Approximate values from a learned model for known or invented materials (not simulated directly):

At the ML-r2SCAN level, Ca$_{2}$Ir$_{4}$MnGa$_{3}$ [#115] shows a free-carrier plasma frequency of 2.55 eV.
According to ML-r2SCAN, Sc5Mg4Ag [P4/mmm] has a free-carrier plasma frequency of 3.41 eV.
At the ML-r2SCAN level, Hf$_{2}$Zn$_{8}$Sb$_{7}$As$_{8}$ [#160] shows a free-carrier plasma frequency of 1.75 eV.
According to ML-r2SCAN, YZr$_{8}$Al$_{3}$ [#123] has a free-carrier plasma frequency of 3.13 eV.
At the ML-r2SCAN level, Zr$_{5}$Zn$_{3}$ [#123] shows a free-carrier plasma frequency of 3.12 eV.
At the ML-r2SCAN level, Sc6NiRu [I4/mmm] shows a free-carrier plasma frequency of 2.40 eV.
According to ML-r2SCAN+rVV10, FeV$_{2}$S$_{4}$ [#6] has a free-carrier plasma frequency of 0.56 eV.
At the ML-r2SCAN+rVV10 level, Mn$_{2}$CrTe$_{6}$ [#12] shows a free-carrier plasma frequency of 2.78 eV.
At the ML-r2SCAN level, CaScPd6 [P4/mmm] shows a free-carrier plasma frequency of 4.38 eV.
At the ML-r2SCAN level, UHfNb$_{2}$C$_{4}$ [#160] shows a free-carrier plasma frequency of 3.05 eV.
According to ML-r2SCAN, NbWMo$_{4}$ [#12] has a free-carrier plasma frequency of 7.28 eV.
At the ML-r2SCAN level, NiRhGe$_{2}$ [#26] shows a free-carrier plasma frequency of 3.59 eV.
According to ML-r2SCAN, CoSn$_{6}$Pd$_{2}$Pt$_{2}$ [#121] has a free-carrier plasma frequency of 4.20 eV.
According to ML-r2SCAN, FeNb$_{4}$P$_{2}$S$_{4}$ [#75] has a free-carrier plasma frequency of 2.02 eV.
According to ML-r2SCAN, Ba$_{2}$Nb$_{2}$O$_{5}$ [#139] has a free-carrier plasma frequency of 2.98 eV.
At the ML-r2SCAN level, Y$_{3}$Lu$_{2}$B$_{2}$P$_{4}$Rh [#166] shows a free-carrier plasma frequency of 2.84 eV.
According to ML-r2SCAN, Cs$_{2}$Pt$_{3}$Ge$_{4}$ [#139] has a free-carrier plasma frequency of 3.28 eV.
According to ML-r2SCAN, SrMgPtTi2 [Imm2] has a free-carrier plasma frequency of 2.40 eV.
At the ML-r2SCAN level, CuIrAs [#194] shows a free-carrier plasma frequency of 5.61 eV.
According to ML-r2SCAN, filled skutterudite CaFe$_{4}$P$_{12}$ has a free-carrier plasma frequency of 1.47 eV.
According to ML-r2SCAN, SrCrSnAs2 [Cmcm] has a free-carrier plasma frequency of 2.70 eV.
At the ML-r2SCAN level, Ca$_{2}$AlV$_{4}$Sn$_{3}$ [#65] shows a free-carrier plasma frequency of 1.88 eV.
At the ML-r2SCAN level, Ca$_{3}$ZnGa$_{2}$ [#65] shows a free-carrier plasma frequency of 5.87 eV.
At the ML-r2SCAN level, Er$_{3}$Mn$_{3}$Ir$_{8}$ [#71] shows a free-carrier plasma frequency of 2.43 eV.